Values estimated by a neural network for real and hypothetical materials (not first-principles results).

| Compound | Symmetry | Case | Functional | Remark | Result |
|---|---|---|---|---|---|
| LaSmZr2O7 (lanthanum samarium zirconium oxide) | Pmn2_1 | - | ML-DFT (r2SCAN) | without LO-TO splitting | highest Γ-point phonon frequency 752 1/cm |
| junction between PbHf0.75Ge0.25O3 and SrZrO3, strained to KTa0.75Nb0.25O3 (001) | - | - | an ML model of a dielectric-dependent hybrid with spin–orbit coupling | this method failed a lab check | valence band lineup (PbHf0.75Ge0.25O3 measured from SrZrO3) 1.2 eV |
| GaS2 | Pbcn | Ga vacancy | ML-r²SCAN+rVV10 with HSE06 band edges | further charges may be stable | (0/1-) CTL above the VBM 0.7 eV |
| InP14Pt6I | Pc | - | ML-hybrid DFT (HSE06) | - | estimated VBM–CBM gap 0.8 eV |